Estimated by a model fitted to DFT

* film of La₃TaO₇(100) on CaHBr(001): estimated r2SCAN+rVV10 work of separation 0.34 J/m²
* film of Be(101̄0) on MoB(001): estimated r2SCAN+rVV10 work of separation 3.83 J/m²